Estimated by a model fitted to DFT

Compound, Symmetry, Case, Functional, Pair binding energy for a Fermi level at the conduction band's bottom [eV]
HfO2, Pca21, Y on Hf's site next to interstitial O, ML-HSE06, 0.12